Approximate values: calculated results with some random noise added.

In approximate r2SCAN+rVV10, the ideal work of separation (W_sep) associated with Amm2 KNbO3(010) on I-42d MgSiAs2(101) is about 1.24 J/m2.
The entry for Cd (0001) on top of N-ended Ti3AlN (001) (antiperovskite type) records the approximate r2SCAN+rVV10 separation work as 1.38 J/m2.
Applied to R-3m SrZrN2(10-14) on Pnma BaCu2S2(001), approximate r2SCAN+rVV10 gives the ideal work of separation (W_sep) as 1.90 J/m2.
For a film of Pmn21 AgCd2GaS4 (100) on P3121 BiPO4 (10-10), the ideal work of separation (W_sep) expected from approximate r2SCAN+rVV10 is about 0.23 J/m2.
The approximate r2SCAN+rVV10 prediction for the ideal work of separation (W_sep) of a film of P4/mmm FePd (100) on P3121 Te (10-10) (remark: this method failed a lab check: work of separation) is 1.90 J/m2.
With exchange and correlation described by approximate r2SCAN+rVV10, the ideal work of separation (W_sep) for a film of Pnma LaYO3 (100) on Fm-3m PbS (110) is about 1.13 J/m2.
If approximate r2SCAN+rVV10 is used for a film of C2/m CuAl (001) on P4/nmm CaHCl (001) (remark: this method failed a lab check: work of separation), the resulting ideal work of separation (W_sep) is about 0.9 J/m2.
For a film of I4/mmm Mn3Ga (112) on P42/mnm NiF2 (101) (remark: this method failed a lab check: work of separation), the approximate r2SCAN+rVV10 ideal work of separation (W_sep) is 1.61 J/m2.
Note on P-3m1 PtTe2(0001) on P-3m1 MgAl2C2(0001) (remark: this method failed a lab check: work of separation): ideal work of separation (W_sep) with approximate r2SCAN+rVV10 is 0.26 J/m2.
In approximate r2SCAN+rVV10, the separation work associated with Ru (0001) on top of CaF2 (110) (fluorite type) (remark: this method failed a lab check: a work of adhesion's change between two substrates) is about 1.13 J/m2.
